Properties predicted by machine learning for real and hypothetical materials (not simulated directly)

Q: What does ML-r2SCAN meta-GGA give for Li4MnO11PuSb2 in No. 119?
A: The valence-band hole effective mass is 4 mₑ.